Estimates, from a fitted model

For each compound: ML-estimated volume per atom [Å³]; ML-estimated bulk modulus K [GPa]
TeH10C4Se2Cl4 (P1): 15.18 10
Ba3B2TeO9: 14.09 78
AlAs0.8P0.2: 22.2 77
LiAsPbS4: 23.3 24
Sr2MnO2.9Se0.1AlP: 15.32 90
Al3Tb: 19.54 75
MoP2HgCl12: 27.2 10
As5Gd3Ti: 21.1 90
GdNa3O3: 14.79 70
H19C6ClN4: 8.69 12
Ca3Sr4SbO12: 14.43 100
Co0.35Fe1.02S0.65: 13.08 120
HO3I2: 17.16 22
Y3S4: 21.6 90
MgZn2-type Tc2Dy: 18.30 170
CoNb5: 16.80 190
RbBC2Cl8: 25.8 7.7
Gd2Ga6Si4Ni: 18.58 90
NiZn13: 14.38 90
Na2LiMnN6O6: 12.40 32
Fe9ZrBaBO18 (P6_3): 11.35 160
Dy0.15Nd0.85Pd3S4: 18.64 110
Ru3TeC14S2O14: 17.51 17
H4BaP3ClO2: 16.36 17
CdNa3B5O10: 11.45 49
Na0.1Ag0.9InO2: 14.31 130
Co2H3C2Cl3F5: 14.46 15
Li2Mg2Se3O12: 12.08 55
ZnCsN: 22.5 37
BiCl0.98I0.02O: 18.83 53
Ca5Ge4H2S14: 22.2 40
Bi3Al2O2: 22.3 49